# Output of a DFT surrogate for real and hypothetical materials (not first-principles results)

| formula | space group | method | result |
|---|---|---|---|
| Ag2MgCuCl6 | R-3m | ML-r2SCAN+rVV10 shifted to the HSE06 gap | direct absorption onset at α = 10 μm⁻¹ 1.87 eV |
| TaFeLi4Te2O12 | P1 | ML-r2SCAN+U | asymptotic Curie temperature -56 K |